At the ML-r2SCAN with HSE06 band edges level, VP4 on BAs(001) (remark: this method failed a lab check) shows an electron barrier of 1.15 eV.
According to ML-r2SCAN with HSE06 band edges, Ti3Pt on InAlP2(001) (remark: this method failed a lab check) has an electron barrier of 0.99 eV.
According to ML-r2SCAN with HSE06 band edges, the Cu$_3$Se$_2$–Cd$_2$SeTe(001) interface (remark: this method failed a lab check) has an electron barrier of 0.29 eV.
At the ML-r2SCAN with HSE06 band edges level, VRh3 on AlGaN2(0001) (remark: this method failed a lab check) shows an electron barrier of 2.36 eV.
At the ML-r2SCAN with HSE06 band edges level, OsO2 on GaN(000-1) (remark: this method failed a lab check) shows an electron barrier of 1.49 eV.
At the ML-r2SCAN with HSE06 band edges level, the ScPt$_3$–Ge(110) interface (remark: this method failed a lab check) shows an electron barrier of 0.57 eV.
According to ML-r2SCAN with HSE06 band edges, the ZrPt$_3$–InAlAs$_2$(001) interface (remark: this method failed a lab check) has an electron barrier of 0.62 eV.
At the ML-r2SCAN with HSE06 band edges level, the TaB–Si(111) interface (remark: this method failed a lab check) shows an electron barrier of 0.55 eV.
At the ML-r2SCAN with HSE06 band edges level, the TiAl–Ge(001) interface (remark: this method failed a lab check) shows an electron barrier of 0.43 eV.
At the ML-r2SCAN with HSE06 band edges level, the VGe$_2$–4H-SiC(000-1) interface (remark: this method failed a lab check) shows an electron barrier of 1.85 eV.
At the ML-r2SCAN with HSE06 band edges level, Ti3Pd5 on ZnO(0001) (remark: this method failed a lab check) shows an electron barrier of -0.73 eV.
At the ML-r2SCAN with HSE06 band edges level, the PdCu$_3$–InAlAs$_2$(001) interface (remark: this method failed a lab check) shows an electron barrier of 0.62 eV.
According to ML-r2SCAN with HSE06 band edges, the La$_2$Ni$_3$–InP(001) interface (remark: this method failed a lab check) has an electron barrier of 0.02 eV.
According to ML-r2SCAN with HSE06 band edges, Pt2Te3 on 6H-SiC(0001) (remark: this method failed a lab check) has an electron barrier of 0.83 eV.
At the ML-r2SCAN with HSE06 band edges level, the MnSi–α-Ga$_2$O$_3$(0001) interface (remark: this method failed a lab check) shows an electron barrier of 0.56 eV.
According to ML-r2SCAN with HSE06 band edges, the PdSn$_3$–c-BN(110) interface (remark: this method failed a lab check) has an electron barrier of 2.24 eV.